Machine-learning estimates, not calculations

Task: estimate the ML-r2SCAN+rVV10 result for F-43m AgI(110) on Pm-3m UO3(110).
Answer: work of separation 0.28 J m⁻²

Task: estimate the ML-r2SCAN+rVV10 result for LaMg (111) (Pm-3m) covered by V3Ge (111) (Pm-3n).
Answer: work of separation 2.52 J m⁻²

Q: What does ML-r2SCAN+rVV10 give for IrGe (001) (Pnma) covered by Co2Si (101) (Pnma)?
A: The work of separation is 3.8 J m⁻².

Task: estimate the ML-r2SCAN+rVV10 result for Co2MnSi (110) (Fm-3m) covered by BaMoO3 (111) (Pm-3m).
Answer: work of separation 3 J m⁻²

Task: estimate the ML-r2SCAN+rVV10 result for Pd (111) on top of TiSi2 (111) (C49 structure) (remark: this method has passed no lab check, and failed one on pairs that react).
Answer: work of separation 4.1 J m⁻²

Q: What does ML-r2SCAN+rVV10 give for MoP (0001) (P-6m2) covered by YPt2 (111) (Fd-3m)?
A: The work of separation is 4.2 J m⁻².

Q: What does ML-r2SCAN+rVV10 give for P4/nmm SrHCl(001) on P-43m Cu3VSe4(100)?
A: The work of separation is 0.5 J m⁻².

Q: What does ML-r2SCAN+rVV10 give for NbTe4 (100) (P4/mcc) covered by Pt3Ge (101) (I4/mcm)?
A: The work of separation is 1.34 J m⁻².

Task: estimate the ML-r2SCAN+rVV10 result for RbLaO2 (10-14) (R-3m) covered by NaInS2 (10-14) (R-3m).
Answer: work of separation 0.89 J m⁻²

Q: What does ML-r2SCAN+rVV10 give for TaC (100) (Fm-3m) covered by FeNi3 (100) (Pm-3m)?
A: The work of separation is 3.31 J m⁻².

Task: estimate the ML-r2SCAN+rVV10 result for I4/mcm CuAl2(101) on Pmmn Cu3Al(100).
Answer: work of separation 2.84 J m⁻²

Task: estimate the ML-r2SCAN+rVV10 result for Fm-3m Ag(100) on P4/nmm ZrSiSe(001).
Answer: work of separation 0.85 J m⁻²

Task: estimate the ML-r2SCAN+rVV10 result for CsCl (110) (Pm-3m) covered by Th2N2Te (103) (I4/mmm).
Answer: work of separation 0.38 J m⁻²

Task: estimate the ML-r2SCAN+rVV10 result for NdRhO3 (100) (Pnma) covered by HfN (100) (Fm-3m) (remark: this method failed a lab check: work of separation).
Answer: work of separation 3.54 J m⁻²

Task: estimate the ML-r2SCAN+rVV10 result for Pbcn Mo2C(111) on P63/mmc Nb2AlC(0001).
Answer: work of separation 4.52 J m⁻²

Task: estimate the ML-r2SCAN+rVV10 result for Sc2Se3 (001) (Fddd) covered by YScO3 (100) (Pnma).
Answer: work of separation 1.38 J m⁻²

Task: estimate the ML-r2SCAN+rVV10 result for LaSe (100) (Fm-3m) covered by Na (111) (Im-3m).
Answer: work of separation 0.39 J m⁻²

Q: What does ML-r2SCAN+rVV10 give for I4/mcm Ta2Ni(101) on Pm-3m CoAl(100)?
A: The work of separation is 5.94 J m⁻².

Task: estimate the ML-r2SCAN+rVV10 result for Cu2HgSiSe4 (010) (Pmn21) covered by W (110) (Im-3m) (remark: this method failed a lab check: work of separation).
Answer: work of separation 2.1 J m⁻²

Q: What does ML-r2SCAN+rVV10 give for Nb2C (100) (Pnma) covered by Hf3Ge2 (100) (P4/mbm)?
A: The work of separation is 3.69 J m⁻².

Q: What does ML-r2SCAN+rVV10 give for Cs2P3 (111) (Fmmm) covered by Fe3Si (111) (Fm-3m) (remark: this method failed a lab check: work of separation)?
A: The work of separation is 1.08 J m⁻².

Task: estimate the ML-r2SCAN+rVV10 result for GaSe (0001) (P63/mmc) covered by Sr (0001) (P63/mmc) (remark: this method failed a lab check: work of separation).
Answer: work of separation 0.8 J m⁻²

Q: What does ML-r2SCAN+rVV10 give for NdGaO3 (001) (Pnma) covered by Co2MnGa (110) (Fm-3m) (remark: this method failed a lab check: work of separation)?
A: The work of separation is 1.98 J m⁻².

Task: estimate the ML-r2SCAN+rVV10 result for P63/mmc PtSb(10-10) on P6/mmm YCu5(10-10).
Answer: work of separation 2.34 J m⁻²

Task: estimate the ML-r2SCAN+rVV10 result for CaO (100) (Fm-3m) covered by BaSiF6 (10-10) (R-3m).
Answer: work of separation 0.37 J m⁻²

Task: estimate the ML-r2SCAN+rVV10 result for CaCl2 (010) (Pnnm) covered by TaB (010) (Cmcm) (remark: this method failed a lab check: work of separation).
Answer: work of separation 0.88 J m⁻²

Q: What does ML-r2SCAN+rVV10 give for TiPtGe (110) (F-43m) covered by Cr (110) (Im-3m) (remark: this method failed a lab check: work of separation)?
A: The work of separation is 4.02 J m⁻².

Task: estimate the ML-r2SCAN+rVV10 result for Mo (111) (Im-3m) covered by Gd2BiO2 (001) (I4/mmm).
Answer: work of separation 3.08 J m⁻²

Q: What does ML-r2SCAN+rVV10 give for GaN (10-10) (P63mc) covered by ScGe (111) (Cmcm) (remark: this method failed a lab check: work of separation)?
A: The work of separation is 1.81 J m⁻².

Q: What does ML-r2SCAN+rVV10 give for Sr2Si (010) (Pnma) covered by Os (0001) (P63/mmc) (remark: this method failed a lab check: work of separation)?
A: The work of separation is 2.83 J m⁻².

Q: What does ML-r2SCAN+rVV10 give for TaTe4 (100) (P4/mcc) covered by SrNb4O6 (001) (P4/mmm)?
A: The work of separation is 1.13 J m⁻².

Task: estimate the ML-r2SCAN+rVV10 result for Sc5Si3 (10-10) (P63/mcm) covered by ZrRu (100) (Pm-3m).
Answer: work of separation 4.66 J m⁻²